Estimated by a model fitted to DFT

{"formula": "Mg2Si (110) (Fm-3m) with a TiTc (100) (Pm-3m) overlayer", "xc": "surrogate r2SCAN+rVV10", "remark": "this method failed a lab check: work of separation", "W_sep [J m-2]": 3.39}